Approximate values from a learned model for known or invented materials (not first-principles results):

When glassy Ta0.45Si0.44Sr0.11O1.56N0.37 is calculated with ML-r2SCAN (remark: a learned potential made the glass), the energy of formation is -2.6 eV/atom.
We ran ML-r2SCAN on glassy Al2O3-doped GeO2 (9.3 mol% Al2O3) (remark: a learned potential made the glass) and found that its energy of formation is -2.3 eV/atom.